Estimates for ideal, clean interfaces

compound, theory, remark, result
Zr3GeO8 (001) (I-42m) on top of AlF3 (01-12) (R-3c), surrogate r²SCAN+rVV10, -, separation work 1.42 J/m^2
fluorite-structured CoSi2 (110)–Tl (0001) interface, surrogate r²SCAN+rVV10, "this method has passed no lab check, and failed one on pairs that react", ideal work of separation (W_sep) 1.45 J/m^2
Nb5B6 (010) (Cmmm) on top of MgPd (111) (Pm-3m), surrogate r²SCAN+rVV10, -, separation work 3.59 J/m^2
Mg (0001) (P63/mmc) on top of FePd (101) (P4/mmm), surrogate r²SCAN+rVV10, -, separation work 2.8 J/m^2
Ni3Se2 (01-12) (R32) on top of As2S3 (010) (P21/c), surrogate r²SCAN+rVV10, this method failed a lab check: work of separation, separation work 0.42 J/m^2
Dy2O2Te (102) (I4/mmm) on top of BaO2 (001) (I4/mmm), surrogate r²SCAN+rVV10, -, separation work 0.81 J/m^2
Pm-3m RuAl(100) on Fd-3m ZnRh2O4(100), surrogate r²SCAN+rVV10, this method failed a lab check: work of separation, separation work 3.57 J/m^2
N-ended antiperovskite-structured Ti3AlN (111)–Li (110) interface, surrogate r²SCAN+rVV10, "this method has passed no lab check, and failed one on pairs that react", ideal work of separation (W_sep) 2.08 J/m^2
Ni2Si (101) (Pnma) on top of GeTe (111) (Fm-3m), surrogate r²SCAN+rVV10, this method failed a lab check: work of separation, separation work 1.64 J/m^2
Sb2Se3 (101) (Pnma) on top of ZnS (110) (F-43m), surrogate r²SCAN+rVV10, -, separation work 0.28 J/m^2
Pm-3m ScAl3(100) on Pnma BaH2(100), surrogate r²SCAN+rVV10, this method failed a lab check: work of separation, separation work 1.23 J/m^2
BaAg5 (11-21) (P6/mmm) on top of Gd3NbO7 (010) (Cmcm), surrogate r²SCAN+rVV10, this method failed a lab check: work of separation, separation work 1.15 J/m^2